Approximate values: calculated results with some random noise added.

The approximate HSE06+SOC prediction for the conduction band offset of GaP with respect to GaAs0.375P0.625 of the GaP0.625As0.375/GaP heterojunction (substrate: GaAs0.25P0.75(001)) is -0.02 eV.
Method: approximate r2SCAN meta-GGA; property: minimum energy found with respect to the nearest pair for charge -3 and defect–defect distance 4.24 Å; structure: the complex formed by a Lu dopant on a Hf site and a C dopant on an O site (Lu_Hf–C_O) in monoclinic HfO2; value: about -0.23 eV.
If you need the metastable transition level ε(-1/-2) measured from the VBM for the complex formed by a Sb vacancy and a Si dopant on a Sb site (V_Sb–Si_Sb) in zinc-blende GaSb (remark: Si_Sb–v_Sb(-2) can rearrange into a lower defect; the host may rearrange around Si_Sb–v_Sb(-2); Si_Sb–v_Sb can rearrange into a lower defect), approximate HSE06 hybrid DFT gives 0.66 eV.
For reference, the approximate r2SCAN+rVV10 work of separation W_sep for Im-3m Li(111) on P6/mmm NdGa2(0001) is about 2.35 J m-2.
In approximate r2SCAN meta-GGA, the 3D migration energy barrier Em associated with B_i migration in zinc-blende GaP (F-43m, No. 216, q = +1) is 0.73 eV.
We consider F on S's site next to F on S's site in 2H-MoS2 (P63/mmc) (remark: F_S–F_S(+2) has its parts in two layers), for which the approximate r2SCAN meta-GGA minimum energy found with respect to the nearest pair for charge +2 and defect–defect distance 4.77 Å is -0.1 eV.
In the case of the PtTe2/MoSe2 vdW heterojunction, the conduction band offset of PtTe2 with respect to MoSe2 from approximate r2SCAN+rVV10 with HSE06 band edges is about -0.18 eV.
Approximate r2SCAN meta-GGA puts the migration energy along [0 0 1] for Br_i migration in zircon-type ZrSiO4 (I41/amd, No. 141, q = -1) (remark: In r2SCAN a form with the displaced host atom further from the guest, or the host further rearranged, lies up to 1.1 eV below the lowest compact form) at about 0.8 eV.
Question: For the YB2/AlGaN2(000-1) interface (remark: this method failed its lab check), what is the EF − Ev at the interface in approximate r2SCAN with HSE06 band edges? Answer: about 4.0 eV.
With approximate r2SCAN meta-GGA, the E_form(vacancy) for diffusion of the Ni_W-V_W complex in bcc W (Im-3m, No. 229) is 3.39 eV.
The approximate r2SCAN+rVV10 with HSE06 band edges data give the EF − Ev at the interface for trigonal PtSe2(0001) deposited on hexagonal InGaO3(0001) (remark: this method failed a lab check: a barrier's change between two metals on one substrate) as about 2.75 eV.
The predicted binding energy Eb (positive means attraction) for neutral pair from neutral constituents for Sn on Ga's site next to a vacancy of Ga in beta-Ga2O3 (C2/m) (remark: Sn_Ga–v_Ga can rearrange into a lower defect; v_Ga can rearrange into a lower defect), using approximate HSE06 hybrid DFT, is 3.39 eV.
